compound & method & remark & electron barrier [eV] \\
\hline
ScB$_2$(0001)/TlInTe$_2$(110) stack, fit 2 & ML-r²SCAN+rVV10 with HSE06 band edges & this method failed a lab check & 0.05 \\
ZrW$_2$(111)/MgTe(10$\bar{1}$0) stack & ML-r²SCAN+rVV10 with HSE06 band edges & this method failed a lab check & 1.29 \\
VB$_2$(10$\bar{1}$1)/Lu$_2$SiO$_5$(20$\bar{1}$) stack & ML-r²SCAN+rVV10 with HSE06 band edges & this method failed a lab check & 2.53 \\
Al(100)/ThOSe(001) stack, fit 2 & ML-r²SCAN+rVV10 with HSE06 band edges & this method failed a lab check & -0.29 \\
tetragonal Ga(110)/BaHI(001) stack & ML-r²SCAN+rVV10 with HSE06 band edges & this method failed a lab check & 1.66 \\
Ti$_2$AlC(0001)/ZrSiO$_4$(110) stack & ML-r²SCAN+rVV10 with HSE06 band edges & this method failed a lab check & 1.31 \\
Fm-3m Ag(110) on R3c LiNbO3(11-20) & ML-r²SCAN+rVV10 with HSE06 band edges & this method failed a lab check & 0.60 \\
Nb$_3$Al$_2$C(110)/Ta$_2$O$_5$(110) stack & ML-r²SCAN+rVV10 with HSE06 band edges & this method failed a lab check & 0.71 \\
TaSi$_2$(10$\bar{1}$0)/HfGeTe$_4$(010) stack & ML-r²SCAN+rVV10 with HSE06 band edges & this method failed a lab check & 0.37 \\
Pmmn CuTe(001) on Fm-3m PbTe(100) & ML-r²SCAN+rVV10 with HSE06 band edges & this method failed a lab check & 0.35 \\
P4/mbm Ta3B2(110) on P4/nmm PbBrF(001) & ML-r²SCAN+rVV10 with HSE06 band edges & this method failed a lab check & 0.55 \\
Pm-3m ZrRu(111) on Fm-3m PbS(111) & ML-r²SCAN+rVV10 with HSE06 band edges & this method failed a lab check & -0.36 \\
Fm-3m TiN(100) on P-43m Cu3NbSe4(100) & ML-r²SCAN+rVV10 with HSE06 band edges & this method failed a lab check & 0.31 \\
YGe(001)/Sb$_2$Se$_3$(100) stack & ML-r²SCAN+rVV10 with HSE06 band edges & this method failed a lab check & 0.27 \\
TaMoN(001)/ScAlN$_2$(110) [wurtzite (10-10)] stack, fit 4 & ML-r²SCAN+rVV10 with HSE06 band edges & this method failed a lab check & 1.53 \\
PrH$_2$(110)/ZnO$_2$H$_2$(001) stack & ML-r²SCAN+rVV10 with HSE06 band edges & this method failed a lab check; 4f levels left out & 0.50 \\
ScAl$_3$(111)/RbIO$_3$(11$\bar{2}$0) stack & ML-r²SCAN+rVV10 with HSE06 band edges & this method failed a lab check & 1.05 \\
I41/amd YSi2(001) on P3121 GeO2(10-10), fit 2 & ML-r²SCAN+rVV10 with HSE06 band edges & this method failed a lab check & 0.93 \\
I4/mcm Mo5Si3(110) on P-3c1 Mg4Ta2O9(0001) & ML-r²SCAN+rVV10 with HSE06 band edges & this method failed a lab check & 1.98 \\
Hf$_2$Ge(101)/AlN(11$\bar{2}$0) stack & ML-r²SCAN+rVV10 with HSE06 band edges & this method failed a lab check & 2.47 \\
F-43m NiMnSb(111) on Pnma GeSe(100) & ML-r²SCAN+rVV10 with HSE06 band edges & this method failed a lab check & 0.52 \\
ZrW$_2$(100)/KYS$_2$(10$\bar{1}$4) stack & ML-r²SCAN+rVV10 with HSE06 band edges & this method failed a lab check & 0.50 \\
Mg(0001)/rhombohedral Al$_2$O$_3$(01$\bar{1}$2) stack & ML-r²SCAN+rVV10 with HSE06 band edges & this method failed a lab check & 3.16 \\
hexagonal C(0001)/InSe(0001) [P$\bar{6}$m2] stack & ML-r²SCAN+rVV10 with HSE06 band edges & this method failed a lab check & 0.01 \\
Y$_2$BiO$_2$(103)/CrN(100) stack & ML-r²SCAN+rVV10 with HSE06 band edges & this method failed a lab check & 0.51 \\
Ta$_4$AlC$_3$(0001)/InAs(110) stack & ML-r²SCAN+rVV10 with HSE06 band edges & this method failed a lab check & -0.57 \\
Pm-3n Mo3Si(111) on P63/mmc SrCuAs(0001) & ML-r²SCAN+rVV10 with HSE06 band edges & this method failed a lab check & 0.64 \\
Nb$_5$Te$_4$(110)/ScAlCO(01$\bar{1}$2) stack & ML-r²SCAN+rVV10 with HSE06 band edges & this method failed a lab check & 0.60 \\
TaAs$_2$(20$\bar{1}$)/BaCu$_2$Se$_2$(001) stack & ML-r²SCAN+rVV10 with HSE06 band edges & this method failed a lab check & 1.14 \\
Cu(111)/AgInS$_2$(110) stack & ML-r²SCAN+rVV10 with HSE06 band edges & this method failed a lab check & -0.02 \\
Pmmn Ag3Sn(001) on P42/mnm MgTa2O6(100) & ML-r²SCAN+rVV10 with HSE06 band edges & this method failed a lab check & 0.39 \\
Ni$_3$S$_2$(10$\bar{1}$1)/Li$_3$Sb(111) stack & ML-r²SCAN+rVV10 with HSE06 band edges & this method failed a lab check & 1.15 \\